Machine-learning estimates, not calculations

crystal; system; functional; remark; result
low quartz (O2Si); Cu-K pair (Cu_i–K_i); surrogate DFT-HSE06; shallow levels aren't counted; transition level above valence band (0/-2) 7.54 eV
α-quartz GeO2; Pd diffusing interstitially, singly positive; ML-predicted DFT-r2SCAN; -; migration barrier 0.49 eV